- Nb2AlC in contact with GaP(001): ML-r²SCAN with HSE06 band edges (remark: this method failed a lab check) n-type Schottky barrier 0.96 eV
- MgAu on ZnS(001): ML-r²SCAN with HSE06 band edges (remark: this method failed a lab check) n-type Schottky barrier 1.14 eV
- ZrC on Ga2AsSb(001): ML-r²SCAN with HSE06 band edges (remark: this method failed a lab check) n-type Schottky barrier -0.02 eV
- Ti3Pd5 in contact with O-terminated diamond(001): ML-r²SCAN with HSE06 band edges (remark: this method failed a lab check) n-type Schottky barrier 2.77 eV
- YIn3 in contact with SiGe(110): ML-r²SCAN with HSE06 band edges (remark: this method failed a lab check) n-type Schottky barrier 0.64 eV
- TiCu2Al on Si(110): ML-r²SCAN with HSE06 band edges (remark: this method failed a lab check) n-type Schottky barrier 0.35 eV
- Sc2Sb in contact with Si(111): ML-r²SCAN with HSE06 band edges (remark: this method failed a lab check) n-type Schottky barrier 0.21 eV
- PdSn in contact with BeTe(001): ML-r²SCAN with HSE06 band edges (remark: this method failed a lab check) n-type Schottky barrier 1.86 eV
- Hf5Sn3 in contact with Ga2AsP(001): ML-r²SCAN with HSE06 band edges (remark: this method failed a lab check) n-type Schottky barrier 0.99 eV
- Fe3Ge on ZnO(0001): ML-r²SCAN with HSE06 band edges (remark: this method failed a lab check) n-type Schottky barrier 0.09 eV
- Hf2Pd on Si(111): ML-r²SCAN with HSE06 band edges (remark: this method failed a lab check) n-type Schottky barrier 0.33 eV
- Hf5Ga3 on N-terminated diamond(001): ML-r²SCAN with HSE06 band edges (remark: this method failed a lab check) n-type Schottky barrier 3.49 eV
- Cr3Si on diamond(001): ML-r²SCAN with HSE06 band edges (remark: this method failed a lab check) n-type Schottky barrier 3.93 eV
- Nb6C5 in contact with ZnO(000-1): ML-r²SCAN with HSE06 band edges (remark: this method failed a lab check) n-type Schottky barrier 0.12 eV
- TiPt3 in contact with Ga2AsSb(001): ML-r²SCAN with HSE06 band edges (remark: this method failed a lab check) n-type Schottky barrier 0.18 eV
- YRh in contact with Si(001), with Ga segregation: ML-r²SCAN with HSE06 band edges (remark: this method failed a lab check) n-type Schottky barrier 0.33 eV
- YCu2 in contact with SiGe(110): ML-r²SCAN with HSE06 band edges (remark: this method failed a lab check) n-type Schottky barrier 0.56 eV
- WB in contact with AlGaN2(0001): ML-r²SCAN with HSE06 band edges (remark: this method failed a lab check) n-type Schottky barrier 2.30 eV
- VSi2 on AlGaN2(0001): ML-r²SCAN with HSE06 band edges (remark: this method failed a lab check) n-type Schottky barrier 1.63 eV
- ScPd3 on GaN(10-10): ML-r²SCAN with HSE06 band edges (remark: this method failed a lab check) n-type Schottky barrier 0.88 eV
- ErPt2 in contact with Ge(111): ML-r²SCAN with HSE06 band edges (remark: this method failed a lab check; 4f levels left out) n-type Schottky barrier 0.52 eV
- HfRu in contact with Ga2AsSb(001): ML-r²SCAN with HSE06 band edges (remark: this method failed a lab check) n-type Schottky barrier 0.07 eV
- Au5Sn in contact with 4H-SiC(0001): ML-r²SCAN with HSE06 band edges (remark: this method failed a lab check) n-type Schottky barrier 1.55 eV
- ScGa2 in contact with Cd2SeTe(001): ML-r²SCAN with HSE06 band edges (remark: this method failed a lab check) n-type Schottky barrier -0.12 eV
- SrVO3 in contact with 3C-SiC(001): ML-r²SCAN with HSE06 band edges (remark: this method failed a lab check) n-type Schottky barrier 0.37 eV
- CrB on CdS(0001): ML-r²SCAN with HSE06 band edges (remark: this method failed a lab check) n-type Schottky barrier -0.09 eV
- OsO2 in contact with GaP(001): ML-r²SCAN with HSE06 band edges (remark: this method failed a lab check) n-type Schottky barrier 1.19 eV
- ZrB12 on Ge(111): ML-r²SCAN with HSE06 band edges (remark: this method failed a lab check) n-type Schottky barrier 0.55 eV
- V2Ga5 in contact with O-terminated diamond(110): ML-r²SCAN with HSE06 band edges (remark: this method failed a lab check) n-type Schottky barrier 3.41 eV
- RhTe2 on 6H-SiC(000-1): ML-r²SCAN with HSE06 band edges (remark: this method failed a lab check) n-type Schottky barrier 1.32 eV
- Ca5Au2 in contact with β-Ga2O3(100): ML-r²SCAN with HSE06 band edges (remark: this method failed a lab check) n-type Schottky barrier 0.09 eV
- Ca5Sb3 in contact with β-Ga2O3(100): ML-r²SCAN with HSE06 band edges (remark: this method failed a lab check) n-type Schottky barrier 0.08 eV